Neural-network predictions for real and hypothetical materials (not simulated directly)

When BL Ni₂SbTe₂ is calculated with ML-r2SCAN+rVV10 (remark: this method failed a lab check), the work of separation is 0.423 J/m².
We ran ML-r2SCAN+rVV10 on BL CoCl₂ (remark: this method failed a lab check) and found that its work of separation is 0.207 J/m².
When bilayer P2CS2 is calculated with ML-r2SCAN+rVV10 (remark: this method failed a lab check), the work of separation is 0.242 J/m².
We ran ML-r2SCAN+rVV10 on BL AsCl₃ (remark: this method failed a lab check) and found that its work of separation is 0.168 J/m².